Learned estimates of DFT results for materials that may not exist

| crystal | theory | remark | conduction band offset ΔE_c (positive if lower in the substrate) [eV] |
|---|---|---|---|
| YTaO₄(001) (P2/c)/CuInO₂(11-20) (R-3m) heterointerface | ML-r2SCAN+rVV10 with HSE06 band edges | - | 1.52 |
| ThO₂(110) (Fm-3m)/La₂Zr₂O₇(110) (Fd-3m) heterointerface | ML-r2SCAN+rVV10 with HSE06 band edges | - | 0.72 |
| ZnIn₂Te₄(100) (I-4)/Na₂Se(111) (Fm-3m) heterointerface | ML-r2SCAN+rVV10 with HSE06 band edges | - | -2.31 |
| KHoS₂(0001) (R-3m)/ZrO₂(111) (Fm-3m) heterointerface | ML-r2SCAN+rVV10 with HSE06 band edges | 4f levels left out | 2.65 |
| SnF₃(100) (Fm-3m)/SiO₂(100) (P4₁2₁2) heterointerface | ML-r2SCAN+rVV10 with HSE06 band edges | - | -2.01 |
| CdCl₂(0001) (R-3m)/Si(110) (Fd-3m) heterointerface, coincidence cell 3 | ML-r2SCAN+rVV10 with HSE06 band edges | - | 0.28 |
| LaOF(100) (P4/nmm)/As₂Te₃(001) (C2/m) heterointerface | ML-r2SCAN+rVV10 with HSE06 band edges | - | 3.63 |
| Ca₅P₃O₁₂F(11-20) (P6₃/m)/Ag₃PSe₄(010) (Pmn2₁) heterointerface | ML-r2SCAN+rVV10 with HSE06 band edges | - | 3.87 |
| RbAlF₄(100) (P4/mbm)/Cu₂ZnSnS₄(100) (I-4) heterointerface | ML-r2SCAN+rVV10 with HSE06 band edges | - | 5.05 |
| Na₂S(111) (Fm-3m)/AgScSe₂(0001) (P-3m1) heterointerface | ML-r2SCAN+rVV10 with HSE06 band edges | - | 0.69 |
| HgCdTe₂(100) (P-4m2) [zincblende (110)]/ZrO₂(101) (P4₂/nmc) heterointerface | ML-r2SCAN+rVV10 with HSE06 band edges | - | -2.07 |
| BAs(100) (F-43m)/GaSb(110) (F-43m) heterointerface | ML-r2SCAN+rVV10 with HSE06 band edges | - | 1.07 |